RhInN2 [No. 166] (temperature: 300) was studied in ML-r²SCAN, where its mean κ_lat at 300 K with no phonon–isotope scattering (r2SCAN phonon BTE) equals 41 W/mK.

ZnSr2O3 [No. 9] (T = 300 K) was studied in ML-r²SCAN, where its isotope-pure lattice thermal conductivity (LTC) equals 2.7 W/mK.

Ca2Cs3Br9 [No. 194] (T = 300 K) was studied in ML-r²SCAN+U+rVV10, where its isotope-pure lattice thermal conductivity (LTC) equals 0.3 W/mK.

Within ML-r²SCAN, dysprosium pyrosilicate (Dy2Si2O7) [No. 8] (T = 300 K) is found to have an isotope-pure lattice thermal conductivity (LTC) of 5 W/mK.

InCdPTe [No. 160] was studied in ML-r²SCAN+rVV10, where its mean κ_lat at 300 K with no phonon–isotope scattering (r2SCAN phonon BTE) equals 8 W/mK.

Re2WSr2O12 [No. 15] (temperature: 300) was studied in ML-r²SCAN, where its mean κ_lat at 300 K with no phonon–isotope scattering (r2SCAN phonon BTE) equals 1.0 W/mK.

ScGaNa2S4 [No. 121] (T = 300 K) was studied in ML-r²SCAN, where its isotope-pure lattice thermal conductivity (LTC) equals 1.6 W/mK.

Within ML-r²SCAN, KYBe4Se6 [R-3m] (temperature: 300) is found to have a mean κ_lat at 300 K with no phonon–isotope scattering (r2SCAN phonon BTE) of 6 W/mK.

Within ML-r²SCAN+U, Al2TiO5 [C2/m] (at 300 K) is found to have an isotope-pure lattice thermal conductivity (LTC) of 12 W/mK.

Al12HgCs4Sb6P4 [No. 217] (temperature: 300) was studied in ML-r²SCAN, where its mean κ_lat at 300 K with no phonon–isotope scattering (r2SCAN phonon BTE) equals 4 W/mK.

Within ML-r²SCAN, Hg9BeBa2Te8O4 [No. 9] is found to have a mean κ_lat at 300 K with no phonon–isotope scattering (r2SCAN phonon BTE) of 0.31 W/mK.

Within ML-r²SCAN+U, Fe2Li3F7 [No. 15] (T = 300 K) is found to have an isotope-pure lattice thermal conductivity (LTC) of 2.4 W/mK.

Mg7Cu2S8 [No. 164] (temperature: 300) was studied in ML-r²SCAN, where its mean κ_lat at 300 K with no phonon–isotope scattering (r2SCAN phonon BTE) equals 2.8 W/mK.

Within ML-r²SCAN, Ti2MnO5 [No. 15] is found to have a mean κ_lat at 300 K with no phonon–isotope scattering (r2SCAN phonon BTE) of 6 W/mK.

YAgHfS4 [Imma] (at 300 K) was studied in ML-r²SCAN, where its isotope-pure lattice thermal conductivity (LTC) equals 2.0 W/mK.

Au3V3Sb4 [No. 215] (T = 300 K) was studied in ML-r²SCAN, where its isotope-pure lattice thermal conductivity (LTC) equals 2.2 W/mK.

Within ML-r²SCAN, Nb3GdO6 [No. 189] (temperature: 300) is found to have a mean κ_lat at 300 K with no phonon–isotope scattering (r2SCAN phonon BTE) of 30 W/mK.

Within ML-r²SCAN+rVV10, SnTeS4 [No. 12] (T = 300 K) is found to have an isotope-pure lattice thermal conductivity (LTC) of 5 W/mK.

Within ML-r²SCAN+rVV10, SnCaTeSe [Pmn21] (temperature: 300) is found to have a mean κ_lat at 300 K with no phonon–isotope scattering (r2SCAN phonon BTE) of 1.4 W/mK.

Within ML-r²SCAN, Ga7Al8ScAs8N8 [No. 2] (T = 300 K) is found to have an isotope-pure lattice thermal conductivity (LTC) of 27 W/mK.

Ag2TeO3F2 [No. 62] (T = 300 K) was studied in ML-r²SCAN, where its isotope-pure lattice thermal conductivity (LTC) equals 0.8 W/mK.

Within ML-r²SCAN+U, TaSbO5 [No. 19] (T = 300 K) is found to have an isotope-pure lattice thermal conductivity (LTC) of 6 W/mK.

Within ML-r²SCAN, KCa12Al3GeAsP9 [P1] (temperature: 300) is found to have a mean κ_lat at 300 K with no phonon–isotope scattering (r2SCAN phonon BTE) of 1.9 W/mK.

Within ML-r²SCAN, AgLi2PSe4 [I-42m] (at 300 K) is found to have an isotope-pure lattice thermal conductivity (LTC) of 1.1 W/mK.